cubic ordered In₀.₇₅Ga₀.₂₅As [P4̄3m], Sn substitutional on In (Sn_In), in the growth environment that most promotes this defect | ML-r2SCAN+rVV10 with HSE06 band edges (remark: further charges may be stable) | formation energy with the Fermi level at midgap: -0.26 eV
orthorhombic CuHg₂Be₂GaTe₆ [P222₁], H interstitial (Hᵢ) | an ML model of the study of a defect (r2SCAN+rVV10, against HSE06's band edges) (remark: further charges may be stable) | defect formation energy at mid-gap under the most favorable growth conditions: 1.72 eV
Mg2Tl2Se5 [P-3m1], interstitial Se, in the growth that favours it most | ML-r2SCAN+rVV10 with HSE06 band edges (remark: further charges may be stable) | formation energy with the Fermi level at midgap: 1.09 eV
monoclinic ordered AgGaSe₁.₅S₀.₅ [C2], La substitutional on Ag (La_Ag) | an ML model of the study of a defect (r2SCAN, against HSE06's band edges) (remark: further charges may be stable) | defect formation energy at mid-gap under the most favorable growth conditions: 2.17 eV
rhombohedral AlF₃ [R3̄c], Mg substitutional on Al (Mg_Al), in the growth environment that most promotes this defect | ML-r2SCAN with HSE06 band edges (remark: further charges may be stable) | formation energy with the Fermi level at midgap: -0.89 eV
trigonal GaGeO₃ [P3̄1m], Mg substitutional on Ga (Mg_Ga) | an ML model of the study of a defect (r2SCAN, against HSE06's band edges, with one trapped carrier's self-interaction removed) (remark: further charges may be stable) | defect formation energy at mid-gap under the most favorable growth conditions: 1.26 eV
hexagonal Hf(CO₃)₂ [P6₃/mmc], Pd interstitial (Pdᵢ) | an ML model of the study of a defect (r2SCAN, against HSE06's band edges) (remark: further charges may be stable) | defect formation energy at mid-gap under the most favorable growth conditions: 2.24 eV
Ge4SiSe6 [Cc], Zn on Ge's site | an ML model of the study of a defect (r2SCAN+rVV10, against HSE06's band edges) (remark: further charges may be stable) | defect formation energy at mid-gap under the most favorable growth conditions: 0.44 eV
tetragonal SrCuTeF [P4/nmm], H interstitial (Hᵢ), in the growth environment that most promotes this defect | ML-r2SCAN with HSE06 band edges (remark: further charges may be stable) | formation energy with the Fermi level at midgap: 1.78 eV
orthorhombic Sc₂Mo₃O₁₂ [Pbcn], H interstitial (Hᵢ) | an ML model of the study of a defect (r2SCAN, against HSE06's band edges, with one trapped carrier's self-interaction removed) (remark: further charges may be stable) | defect formation energy at mid-gap under the most favorable growth conditions: 0.03 eV
triclinic Mg₃ScZn₄InTe₄Se₆ [P1̄], Mg-on-Sc antisite (Mg_Sc), in the growth environment that most promotes this defect | ML-r2SCAN+rVV10 with HSE06 band edges (remark: further charges may be stable) | formation energy with the Fermi level at midgap: 0.02 eV
Bi7Ta3O18 [P1], Pb on Bi's site, in the growth that favours it most | ML-r2SCAN with HSE06 band edges (remark: further charges may be stable) | formation energy with the Fermi level at midgap: 0.02 eV
monoclinic GaAl₂Te₃ [C2/m], Ni substitutional on Te (Ni_Te) | an ML model of the study of a defect (r2SCAN+rVV10, against HSE06's band edges) (remark: further charges may be stable) | defect formation energy at mid-gap under the most favorable growth conditions: 2.26 eV
cubic CaF₂ [Fm3̄m], Ni interstitial (Niᵢ) | an ML model of the study of a defect (r2SCAN, against HSE06's band edges) (remark: further charges may be stable) | defect formation energy at mid-gap under the most favorable growth conditions: 3.09 eV
trigonal SrZn₂P₂ [P3̄m1], Zn-on-P antisite (Zn_P), in the growth environment that most promotes this defect | ML-r2SCAN+rVV10 with HSE06 band edges (remark: further charges may be stable) | formation energy with the Fermi level at midgap: 2.23 eV
tetragonal ordered Ba₀.₇₅Sr₂.₂₅BiIBr₂ [P4/mmm], H interstitial (Hᵢ) | an ML model of the study of a defect (r2SCAN, against HSE06's band edges, with one trapped carrier's self-interaction removed) (remark: further charges may be stable) | defect formation energy at mid-gap under the most favorable growth conditions: 1.03 eV